Estimates, from a fitted model

# ML-estimated highest phonon frequency [THz]; ML-estimated enthalpy of formation ΔH_f [eV/at.]; ML-estimated volume per atom [Å³]; ML-estimated Debye temperature θ_D [K]
KMnH2O5F | 60, -1.34, 12.5, 283
Nd3Al5O12 | 26, -3.62, 11.4, 631
YRhO3 | 19, -2.50, 11.3, 472
Pr2ErV3O12 | 27, -3.15, 14.1, 391
triclinic RbInH8O7 (P-1) | 96, -1.28, 10.0, 329
Ti0.96Zr0.04C0.95 | 18, -0.97, 10.7, 911
Si0.7In0.3 | 12, 0.10, 21, 321
BaRhC2 | 49, -0.19, 19.6, 273
Li3NO8 | 40, -1.03, 10.0, 450
NiB14N | 37, -0.22, 7.4, 1149
K2YTlF6 | 14, -3.25, 19.2, 230
NbTe3 | 7.0, -0.43, 27, 187
RbErMo2O8 | 29, -2.52, 16.3, 270
LaCl3O12 | 36, -0.70, 13.7, 290
Co4NiF10 | 16, -2.33, 11.5, 434
tetragonal DyVO3.68S0.32 (I41/amd) | 28, -3.05, 13.6, 404
Li2Zn3Sb6TeS15 | 12, -0.54, 24, 221
triclinic HgPb2MoO6 (P-1) | 26, -1.44, 16.7, 182
Yb0.1Lu0.9F3 | 17, -4.35, 12.1, 350
Pt3N2O3 | 31, -0.11, 12.4, 277
orthorhombic ErIn0.05Fe0.95O3 (Pnma) | 19, -2.88, 11.2, 479
BaEuO3 | 16, -3.10, 16.5, 318
BaMg(SiO3)2 | 33, -3.32, 13.1, 475
HAg3(RuO3)2 | 36, -0.76, 11.9, 271